Surrogate-model predictions

Compound, Functional, Remark, Work of separation [J/m2]
Hf2S (10-12) [P6_3/mmc]/TiSb2 (101) [I4/mcm] junction, ML-predicted r2SCAN+rVV10, -, 2.71
Pm-3m LaB6(111) on Fm-3m Pd(110), ML-predicted r2SCAN+rVV10, -, 2.87
Ga (100) [Cmce]/IrO2 (101) [P4_2/mnm] junction, ML-predicted r2SCAN+rVV10, -, 2.68
Nb3Si (110) [P4_2/n]/Ti5Si3 (10-10) [P6_3/mcm] junction, ML-predicted r2SCAN+rVV10, -, 4.7
Mg (10-11) [P6_3/mmc]/MgTiO3 (10-14) [R-3] junction, ML-predicted r2SCAN+rVV10, this method failed a lab check: work of separation, 1.19
Ba2TiSi2O8 (100) [P4bm]/RbTmO2 (10-11) [R-3m] junction, ML-predicted r2SCAN+rVV10, -, 0.76
Fm-3m Au(110) on Cmce Ga(100), ML-predicted r2SCAN+rVV10, -, 2.06
Ce (001) in contact with BaO-ended BaSnO3 (001), ML-predicted r2SCAN+rVV10, this method failed a lab check: a work of adhesion's change between two substrates, 1.2